Every entry in this file is a machine-learned estimate of what the listed functional would return, not a calculated or measured result. Some random noise has been added.

For a vacancy of Mo next to vanadium on Mo's site in 2H-MoS2 (P63/mmc), ML-hybrid DFT (HSE06) gives the association energy (isolated defects minus complex) for neutral pair from neutral constituents as 0.17 eV.
For a system consisting of hydrogen at the oxygen position adjacent to bromine at the oxygen position (H$_{\mathrm{O}}$–Br$_{\mathrm{O}}$) in wurtzite beryllium oxide, the ML-hybrid DFT (HSE06) association energy (neutral pair from neutral constituents, energy cost of separating the pair) is 4.3 eV.
Our ML-hybrid DFT (HSE06) estimate of the binding energy E_b (neutral pair from neutral constituents, positive if bound) for interstitial Co next to interstitial Cu in rutile SnO2 (P42/mnm) is about -0.1 eV.
At the ML-hybrid DFT (HSE06) level, the E_bind (> 0 is attractive) for neutral defects for Cl on O's site next to interstitial Ta in bixbyite In2O3 (Ia-3) is -1.3 eV.
Applied to the tungsten adatom immediately neighbouring bismuth at a site normally held by S in ML WS₂ (remark: all defects neutral), ML-hybrid DFT (HSE06) gives the binding energy as 1.5 eV.
Using ML-hybrid DFT (HSE06), we find that the binding energy (positive if they attract) (between neutral defects) for As at the La position complexed with Si at the O position in hexagonal La2O3 is about 5.1 eV.
If you need the binding energy for neutral pair from neutral constituents (positive = bound) for Br on F's site next to interstitial Sc in CaF2 (Fm-3m), ML-hybrid DFT (HSE06) gives -0.4 eV.
The ML-hybrid DFT (HSE06) result for the association energy (neutral defects, isolated defects minus complex) of a Mn interstitial next to B-site Be in c-BN is about 5.6 eV.
Modelling the (Co_B–Au_B) defect complex in cubic BAs with ML-hybrid DFT (HSE06), one finds that the E_bind for neutral defects (positive if bound) is 0.9 eV.
At the ML-hybrid DFT (HSE06) level, the association energy (positive means attraction) for neutral pair from neutral constituents for Pt on Si's site next to interstitial Cr in α-quartz SiO2 (P3221) is 8.8 eV.
For the nearest-neighbour configuration of the As_Mo substitutional defect and the sodium adatom in ML MoTe₂, we find the ML-hybrid DFT (HSE06) pair binding strength (energy by which the neutral pair lies below its separate neutral constituents) to be 1.6 eV.
In ML-hybrid DFT (HSE06), the association energy for neutral pair from neutral constituents (positive = bound) associated with the As_La–Ta_La complex in rhombohedral perovskite lanthanum aluminium oxide is 1.1 eV.
Q: What is the ML-hybrid DFT (HSE06) E_b (energy cost of separating the pair) for neutral pair from neutral constituents for Ta on Al's site next to Te on N's site in wurtzite AlN (P63mc)? A: -0.5 eV.
What does ML-hybrid DFT (HSE06) give for the complex binding energy (energy cost of separating the pair) for neutral defects of S on P's site next to Si on P's site in zinc-blende InP (F-43m)? 1.3 eV.
Turning to the P–Ti complex (P_Sb–Ti_i) in gallium(III) antimonide-I, the ML-hybrid DFT (HSE06) association energy (neutral pair from neutral constituents, positive = bound) amounts to 0.62 eV.
